an ML model of the study of a defect (r²SCAN, against HSE06's band edges) predicts that interstitial H in PbZrO3 (space group Pbam) (remark: further charges may be stable) has a defect's formation energy in mid-gap, under the growth that favours it of 0.72 eV. an ML model of the study of a defect (r²SCAN+rVV10, against HSE06's band edges) gives Ni incorporated on the Sn sublattice (NiSn) in Sn2Mg2AsP3 (space group #5) (remark: further charges may be stable) a defect's formation energy in mid-gap, under the growth that favours it of 2.67 eV. ML-r²SCAN with HSE06 band edges gives K on Ba's site in Ba3(BO3)As (space group P63/mmc) (in the growth that favours it most) (remark: further charges may be stable) a formation energy with Fermi level in mid gap of -0.28 eV. ML-r²SCAN with HSE06 band edges predicts that an interstitial H atom (H_{i}) in half-Heusler NiYSb (defect formation energy minimized over growth conditions) (remark: further charges may be stable) has a formation energy with Fermi level in mid gap of 1.38 eV. an ML model of the study of a defect (r²SCAN, against HSE06's band edges) gives V on Zn's site in ZnBe4S5 (space group P21) (remark: further charges may be stable) a defect's formation energy in mid-gap, under the growth that favours it of 1.35 eV. ML-r²SCAN with HSE06 band edges gives Cu vacancy in BiCuZnSe3 (space group P212121) (in the growth that favours it most) (remark: further charges may be stable) a formation energy with Fermi level in mid gap of 0.04 eV. ML-r²SCAN with HSE06 band edges predicts that Cl on O's site in CaAl2O4 (space group P21/c) (in the growth that favours it most) (remark: further charges may be stable) has a formation energy with Fermi level in mid gap of 0.92 eV. ML-r²SCAN+rVV10 with HSE06 band edges predicts that an interstitial H atom (H_{i}) in AgYBaTe3 (space group #63) (defect formation energy minimized over growth conditions) (remark: further charges may be stable) has a formation energy with Fermi level in mid gap of 1.95 eV. ML-r²SCAN with HSE06 band edges gives interstitial Be in MgZnBeO3 (space group Cmc21) (in the growth that favours it most) (remark: further charges may be stable) a formation energy with Fermi level in mid gap of 1.90 eV. ML-r²SCAN+rVV10 with HSE06 band edges gives Sn on In's site in Ag2InAlTe4 (space group I-4) (in the growth that favours it most) (remark: further charges may be stable) a formation energy with Fermi level in mid gap of 0.62 eV. ML-r²SCAN+rVV10 with HSE06 band edges predicts that Co on Al's site in AgMg2AlTe4 (space group I-42m) (in the growth that favours it most) (remark: further charges may be stable) has a formation energy with Fermi level in mid gap of 0.72 eV. ML-r²SCAN with HSE06 band edges gives C incorporated on the P sublattice (CP) in Ir2CaP2 (space group #154) (defect formation energy minimized over growth conditions) (remark: further charges may be stable) a formation energy with Fermi level in mid gap of 1.89 eV. ML-r²SCAN with HSE06 band edges predicts that interstitial K (K_{i}) in AuKRb2O2 (space group #4) (defect formation energy minimized over growth conditions) (remark: further charges may be stable) has a formation energy with Fermi level in mid gap of 1.31 eV. ML-r²SCAN with HSE06 band edges gives a vacant Ga site (VGa) in GaAgGeS4 (space group #82) (defect formation energy minimized over growth conditions) (remark: further charges may be stable) a formation energy with Fermi level in mid gap of 1.94 eV. ML-r²SCAN+rVV10 with HSE06 band edges gives Br on Se's site in Ga2SbSe4 (space group P4/nnc) (in the growth that favours it most) (remark: further charges may be stable) a formation energy with Fermi level in mid gap of 0.86 eV. an ML model of the study of a defect (r²SCAN, against HSE06's band edges) predicts that an interstitial H atom (H_{i}) in enargite-type Cu3PS4 (remark: further charges may be stable) has a defect's formation energy in mid-gap, under the growth that favours it of 1.90 eV.